# ML estimates (not first-principles results)

ML-DFT-r2SCAN run on Mg2Y in Fd-3m finished: rms Fermi velocity = 3.91 ×10⁵ m/s
ML-DFT-r2SCAN run on GeSbTi in P21/c finished: wavelength (dip in reflectance) = 587 nm
ML-DFT-r2SCAN run on Mn4NiP5 in P63/mmc finished: least unscreened plasma energy over polarisations = 2.39 eV
ML-r2SCAN+U shifted to the HSE06 gap run on AgCr2InO8 in P-3m1 finished: direct absorption at 589 nm = 0.0 per μm